ML-r2SCAN+rVV10 gives ScMn5SbSe4S4 in P1 a Tr(κL)/3 of the isotopically pure material at 300 K (BTE, r2SCAN functional) of 1.34 W m-1 K-1.